{"compound": "melt-quenched amorphous silicon aluminum zirconium tungsten oxide (Al/(Si+Al+Zr+W) = 0.16, Zr/(Si+Al+Zr+W) = 0.16, W/(Si+Al+Zr+W) = 0.11)", "method": "ML-r²SCAN+rVV10", "remark": "a learned potential made the glass", "density [g/cm³]": 3.25}
{"compound": "a-Ni-Co-Ca (18 at.% Co and 13 at.% Ca, balance Ni)", "method": "ML-r²SCAN", "remark": "a learned potential made the glass", "density [g/cm³]": 7.22}
{"compound": "melt-quenched amorphous AlCaON (39.1 at.% Al, 3.9 at.% Ca, 46.2 at.% O and 10.8 at.% N)", "method": "ML-r²SCAN+rVV10", "remark": "a learned potential made the glass", "density [g/cm³]": 3.07}
{"compound": "melt-quenched amorphous Ge-Se-As-Te (26 at.% Se, 23 at.% As and 11 at.% Te, balance Ge)", "method": "ML-r²SCAN+rVV10", "remark": "a learned potential made the glass", "density [g/cm³]": 4.94}
{"compound": "melt-quenched amorphous SiZrON (30.8 at.% Si, 6.8 at.% Zr, 37.5 at.% O and 25 at.% N)", "method": "ML-r²SCAN+rVV10", "remark": "a learned potential made the glass", "density [g/cm³]": 3.17}
{"compound": "melt-quenched amorphous La-P-Se-Sb (32 at.% P, 13 at.% Se and 5 at.% Sb, balance La)", "method": "ML-r²SCAN+rVV10", "remark": "a learned potential made the glass", "density [g/cm³]": 5.73}
{"compound": "melt-quenched amorphous HfYON (26.2 at.% Hf, 9.2 at.% Y, 61.4 at.% O and 3.2 at.% N)", "method": "ML-r²SCAN+rVV10", "remark": "a learned potential made the glass", "density [g/cm³]": 8.46}
{"compound": "melt-quenched amorphous N-Zr-Ni (27 at.% Zr and 11 at.% Ni, balance N)", "method": "ML-r²SCAN", "remark": "a learned potential made the glass", "density [g/cm³]": 5.53}
{"compound": "amorphous Al63Zr25Hf7Y5 oxynitride with 94% N", "method": "ML-r²SCAN+rVV10", "remark": "a learned potential made the glass", "density [g/cm³]": 4.54}
{"compound": "a-Fe-Al-B (24 at.% Al and 17 at.% B, balance Fe)", "method": "ML-r²SCAN", "remark": "a learned potential made the glass", "density [g/cm³]": 6.05}
{"compound": "melt-quenched amorphous zirconium lead calcium oxide (Pb/(Zr+Pb+Ca) = 0.33, Ca/(Zr+Pb+Ca) = 0.2)", "method": "ML-r²SCAN+rVV10", "remark": "a learned potential made the glass", "density [g/cm³]": 6.08}
{"compound": "melt-quenched amorphous S-Ge-Zn (31 at.% Ge and 30 at.% Zn, balance S)", "method": "ML-r²SCAN+rVV10", "remark": "a learned potential made the glass", "density [g/cm³]": 4.12}